Calculated results with some random noise added

| Crystal | System | Method | Result |
|---|---|---|---|
| cubic gallium(III) arsenide | indium dopant on a gallium site complexed with a copper dopant on a gallium site | approximate HSE06 hybrid DFT | (0/−1) defect level above the top of the valence band 0.7 eV |
| baddeleyite-type hafnium dioxide | magnesium dopant on a hafnium site complexed with a carbon dopant on an oxygen site | approximate HSE06 hybrid DFT | (+2/+1) defect level above the top of the valence band 3.45 eV |